amorphous Al-As-Si-Te-Sb (29 at.% As, 22 at.% Si, 15 at.% Te and 3 at.% Sb, balance Al) was studied in ML-HSE06 hybrid DFT (remark: a learned potential made the glass), where its estimated energy gap excluding band tails equals 2.11 eV.
Within ML-r2SCAN+D3, amorphous As-Te-Si (35 at.% Te and 18 at.% Si, balance As) (remark: a learned potential made the glass) is found to have an estimated energy gap excluding band tails of 1.24 eV.
amorphous aluminum lanthanum scandium silicon oxide (Al0.36La0.34Sc0.22Si0.08O1.54) was studied in ML-HSE06 hybrid DFT (remark: a learned potential made the glass), where its estimated band gap (tail states included) equals 5.32 eV.
amorphous aluminum silicon oxide (Al0.58Si0.42O1.71) was studied in ML-HSE06 hybrid DFT (remark: a learned potential made the glass), where its estimated band gap (tail states included) equals 5.63 eV.